According to an ML model of a dielectric-dependent hybrid + SOC, the BiAlO$_{3}$/SrHfO$_{3}$ heterojunction, strained to CaTiO$_{3}$ (001) (remark: this method failed a lab check) has a conduction band offset E$_{c}$(SrHfO$_{3}$) − E$_{c}$(BiAlO$_{3}$) of 2.32 eV. At the ML model of a dielectric-dependent hybrid + SOC level, the Ba$_{0.5}$Pb$_{0.5}$TiO$_{3}$/K$_{0.5}$Na$_{0.5}$SbO$_{3}$ heterojunction, strained to YInO$_{3}$ (001) (remark: this method failed a lab check) shows a conduction band offset E$_{c}$(K$_{0.5}$Na$_{0.5}$SbO$_{3}$) − E$_{c}$(Ba$_{0.5}$Pb$_{0.5}$TiO$_{3}$) of -1.77 eV. At the ML model of a dielectric-dependent hybrid + SOC level, the K$_{0.5}$Na$_{0.5}$TaO$_{3}$/Sr$_{0.5}$Pb$_{0.5}$Zr$_{0.25}$Ti$_{0.75}$O$_{3}$ heterojunction, strained to SrTiO$_{3}$ (001) (remark: this method failed a lab check) shows a conduction band offset E$_{c}$(Sr$_{0.5}$Pb$_{0.5}$Zr$_{0.25}$Ti$_{0.75}$O$_{3}$) − E$_{c}$(K$_{0.5}$Na$_{0.5}$TaO$_{3}$) of -0.15 eV. According to an ML model of a dielectric-dependent hybrid + SOC, the β-AlGaO$_{3}$/β-Al$_{0.75}$In$_{0.5}$Ga$_{0.75}$O$_{3}$ heterojunction, strained to β-Al$_{0.25}$Ga$_{1.75}$O$_{3}$ (010) (remark: this method failed a lab check) has a conduction band offset E$_{c}$(β-Al$_{0.75}$In$_{0.5}$Ga$_{0.75}$O$_{3}$) − E$_{c}$(β-AlGaO$_{3}$) of -1.19 eV. At the ML model of a dielectric-dependent hybrid + SOC level, the SrSnO$_{3}$/Ca$_{0.5}$Pb$_{0.5}$SnO$_{3}$ heterojunction, strained to LaScO$_{3}$ (001) (remark: this method failed a lab check) shows a conduction band offset E$_{c}$(Ca$_{0.5}$Pb$_{0.5}$SnO$_{3}$) − E$_{c}$(SrSnO$_{3}$) of 0.33 eV. At the ML model of a dielectric-dependent hybrid + SOC level, the PbZr$_{0.5}$Ti$_{0.5}$O$_{3}$/LaAl$_{0.5}$Sc$_{0.5}$O$_{3}$ heterojunction, strained to LaScO$_{3}$ (001) (remark: this method failed a lab check) shows a conduction band offset E$_{c}$(LaAl$_{0.5}$Sc$_{0.5}$O$_{3}$) − E$_{c}$(PbZr$_{0.5}$Ti$_{0.5}$O$_{3}$) of 2.10 eV. According to an ML model of a dielectric-dependent hybrid + SOC, the β-Al$_{0.75}$Ga$_{1.25}$O$_{3}$/β-AlGaO$_{3}$ heterojunction, strained to β-Ga$_{2}$O$_{3}$ (−201) (remark: this method failed a lab check) has a conduction band offset E$_{c}$(β-AlGaO$_{3}$) − E$_{c}$(β-Al$_{0.75}$Ga$_{1.25}$O$_{3}$) of 0.26 eV. At the ML model of a dielectric-dependent hybrid + SOC level, the PbTiO$_{3}$/AgNbO$_{3}$ heterojunction, strained to K$_{0.5}$Ag$_{0.5}$TaO$_{3}$ (001) (remark: this method failed a lab check) shows a conduction band offset E$_{c}$(AgNbO$_{3}$) − E$_{c}$(PbTiO$_{3}$) of -0.46 eV. According to an ML model of a dielectric-dependent hybrid + SOC, β-AlIn0.5Ga0.5O3/β-AlIn0.25Ga0.75O3 on β-Al0.25In0.25Ga1.5O3(010) (remark: this method failed a lab check) has a conduction band offset E$_{c}$(β-AlIn$_{0.25}$Ga$_{0.75}$O$_{3}$) − E$_{c}$(β-AlIn$_{0.5}$Ga$_{0.5}$O$_{3}$) of 0.55 eV. According to an ML model of a dielectric-dependent hybrid + SOC, the BaSn$_{0.5}$Ge$_{0.5}$O$_{3}$/SrHf$_{0.5}$Ti$_{0.5}$O$_{3}$ heterojunction, strained to SrSn$_{0.25}$Ti$_{0.75}$O$_{3}$ (001) (remark: this method failed a lab check) has a conduction band offset E$_{c}$(SrHf$_{0.5}$Ti$_{0.5}$O$_{3}$) − E$_{c}$(BaSn$_{0.5}$Ge$_{0.5}$O$_{3}$) of 2.76 eV. At the ML model of a dielectric-dependent hybrid + SOC level, the Ba$_{0.5}$Sr$_{0.5}$Sn$_{0.5}$Ti$_{0.5}$O$_{3}$/AgTa$_{0.5}$Nb$_{0.5}$O$_{3}$ heterojunction, strained to LaScO$_{3}$ (001) (remark: this method failed a lab check) shows a conduction band offset E$_{c}$(AgTa$_{0.5}$Nb$_{0.5}$O$_{3}$) − E$_{c}$(Ba$_{0.5}$Sr$_{0.5}$Sn$_{0.5}$Ti$_{0.5}$O$_{3}$) of -1.36 eV. At the ML model of a dielectric-dependent hybrid + SOC level, the KTa$_{0.25}$Sb$_{0.75}$O$_{3}$/SrTiO$_{3}$ heterojunction, strained to SrTiO$_{3}$ (001) (remark: this method failed a lab check) shows a conduction band offset E$_{c}$(SrTiO$_{3}$) − E$_{c}$(KTa$_{0.25}$Sb$_{0.75}$O$_{3}$) of 0.90 eV. At the ML model of a dielectric-dependent hybrid + SOC level, the Ca$_{0.5}$Pb$_{0.5}$Zr$_{0.5}$Hf$_{0.5}$O$_{3}$/SrHfO$_{3}$ heterojunction, strained to LaScO$_{3}$ (001) (remark: this method failed a lab check) shows a conduction band offset E$_{c}$(SrHfO$_{3}$) − E$_{c}$(Ca$_{0.5}$Pb$_{0.5}$Zr$_{0.5}$Hf$_{0.5}$O$_{3}$) of 0.43 eV. According to an ML model of a dielectric-dependent hybrid + SOC, NaNbO3/LaGa0.5In0.5O3 on La0.5Y0.5Al0.25Lu0.75O3(001) (remark: this method failed a lab check) has a conduction band offset E$_{c}$(LaGa$_{0.5}$In$_{0.5}$O$_{3}$) − E$_{c}$(NaNbO$_{3}$) of 2.02 eV. At the ML model of a dielectric-dependent hybrid + SOC level, the SrGeO$_{3}$/NaTaO$_{3}$ heterojunction, strained to AgNbO$_{3}$ (001) (remark: this method failed a lab check) shows a conduction band offset E$_{c}$(NaTaO$_{3}$) − E$_{c}$(SrGeO$_{3}$) of 1.71 eV. According to an ML model of a dielectric-dependent hybrid + SOC, the NaTaO$_{3}$/KNbO$_{3}$ heterojunction, strained to SrSnO$_{3}$ (001) (remark: this method failed a lab check) has a conduction band offset E$_{c}$(KNbO$_{3}$) − E$_{c}$(NaTaO$_{3}$) of -0.96 eV.